Machine-learning estimates, not calculations

diamond-cubic Ge (Fd-3m), Sb_Ge-Mn_i pair by ML-estimated HSE06 => neutral binding energy 0.16 eV
beta-Ga2O3 (C2/m), Sn substituting for Ga as a nearest neighbour of a single C interstitial by surrogate HSE06 => binding energy (attraction positive) for Sn_Ga(+1) + C_i(+1) → Sn_Ga–C_i(+2) -0.55 eV
HfZrO4 (Pc), As on the Zr sublattice directly beside a single Ti atom replacing Zr, an ordered alloy by estimated HSE06 (remark: shallow levels aren't counted) => +1/-1 ionization level above the VBM 3.45 eV
bulk hexagonal BN, B in place of one N atom next to an extra, interstitial Cu atom by ML-HSE06 => binding energy at E_F = the conduction band's bottom 1.47 eV